Approximate values from a learned model for materials that may not exist

ML-r²SCAN+rVV10 with HSE06 band edges run on nickel subsulfide (10-11)/sodium chloride (110), fit 3 (remark: this method failed a lab check) finished: Φ_Bn = 2.9 eV